Calculated results with some random noise added

Q: What does approximate DFT-HSE06 give for Na on Zn's site next to a vacancy of S in zinc-blende ZnS (F-43m)?
A: The binding energy (positive if they attract) (between neutral defects) is 2.73 eV.

Q: What does approximate DFT-HSE06 give for the carbon-magnesium pair (CO–MgAl) in sapphire (Al₂O₃) (remark: C_O–Mg_Al(-3) has rearranged away from the named sites)?
A: The binding energy (positive if they attract) (C_O(-2) + Mg_Al(-1) → C_O–Mg_Al(-3)) is -0.75 eV.

Q: What does approximate DFT-HSE06 give for the sodium-sulfur pair (NaZn–SO) in wurtzite ZnO?
A: The transition level above valence band (+3/+1) is 0.44 eV.

Q: What does approximate DFT-r2SCAN give for Feᵢ diffusion in β-Si₃N₄ (net charge 0, unpaired electrons: 2)?
A: The migration barrier (along [0 0 1]) is 0.57 eV.

Task: estimate the approximate DFT-HSE06 result for the carbon-silicon pair (CAs–SiIn) in CuAu-type InGaAs₂ (long-range-ordered alloy) (remark: C_As–Si_In(0) can rearrange into a lower defect).
Answer: binding energy (positive if they attract) (between neutral defects) 0.99 eV

Q: What does approximate DFT-HSE06 give for B on Si's site next to a vacancy of O in α-quartz SiO2 (P3221)?
A: The binding energy (positive if they attract) (B_Si(0) + v_O(0) → B_Si–v_O(0)) is 3.32 eV.

Q: What does approximate DFT-HSE06 give for the silicon-titanium pair (SiHf–TiHf) in ferroelectric orthorhombic HfO₂?
A: The binding energy (positive if they attract) (Si_Hf(-1) + Ti_Hf(-1) → Si_Hf–Ti_Hf(-2)) is 0.07 eV.

Q: What does approximate DFT-HSE06 give for the vacancy-vacancy pair (VW–VW) in 2H-WS₂ (P6₃/mmc, no. 194) (remark: v_W–v_W(-2) may not be converged)?
A: The binding energy (positive if they attract) (v_W(-1) + v_W(-1) → v_W–v_W(-2)) is 2.05 eV.

Q: What does approximate DFT-HSE06 give for the aluminum-scandium pair (AlTi–ScTi) in tetragonal SrTiO₃ (remark: sensitive to the host's soft mode; the perfect host can distort, which the reference lacks; the host may rearrange around Al_Ti–Sc_Ti(0))?
A: The transition level above valence band (0/-2) is 0.31 eV.

Task: estimate the approximate DFT-r2SCAN result for K migration by the interstitial mechanism in TiO2 (I41/amd) (anatase, charge +1).
Answer: migration barrier (in all three dimensions) 0.93 eV

Task: estimate the approximate DFT-HSE06 result for Zr on Y's site next to a vacancy of O in cubic Y2O3 (Ia-3) (remark: at or just beyond a band edge in HSE06).
Answer: transition level below conduction band (-2/-3) -0.28 eV

Q: What does approximate DFT-HSE06 give for the aluminum-aluminum pair (AlGa–AlZn) in InGaZnO₄ (P2/m, no. 10) (long-range-ordered alloy)?
A: The binding energy (positive if they attract) (between neutral defects) is -0.76 eV.

Q: What does approximate DFT-HSE06 give for the aluminum-vacancy pair (AlC–VC) in C (Fd-3m, no. 227)?
A: The binding energy (positive if they attract) (between neutral defects) is 6.87 eV.

Q: What does approximate DFT-HSE06 give for the magnesium-fluorine pair (Mg(Si)–Fᵢ) in 4H-SiC?
A: The binding energy (positive if they attract) (Mg_Si(-2) + F_i(-1) → Mg_Si–F_i(-3)) is -0.19 eV.

Task: estimate the approximate DFT-HSE06 result for a vacancy of Al next to interstitial H in rhombohedral LaAlO3 (R-3c) (remark: the host may rearrange around v_Al–H_i(0); the host may rearrange around v_Al(-1)).
Answer: binding energy (positive if they attract) (v_Al(-1) + H_i(+1) → v_Al–H_i(0)) 1.73 eV

Task: estimate the approximate DFT-HSE06 result for Mn on Ga's site next to a vacancy of Ga in wurtzite GaN (P63mc).
Answer: binding energy (positive if they attract) (between neutral defects) 0.48 eV